Surrogate-model predictions

B2 TiRe(100) on top of tetragonal V$_8$N(110) by ML-estimated r²SCAN+rVV10 -> work of separation 7.4 J/m²
P212121 Ag2GeO3(011) on R-3m RbSmSe2(10-14) by ML-estimated r²SCAN+rVV10 -> work of separation 1.2 J/m²
CsCl-type YbIn(111) on top of orthorhombic InGaN$_2$(100) [wurtzite (11-20)] by ML-estimated r²SCAN+rVV10 (remark: this method failed a lab check: work of separation) -> work of separation 2.1 J/m²
TaN(11$\bar{2}$0) [P$\bar{6}$2m] on top of wurtzite-derived Mg$_2$PN$_3$(100) by ML-estimated r²SCAN+rVV10 (remark: this method failed a lab check: work of separation) -> work of separation 0.9 J/m²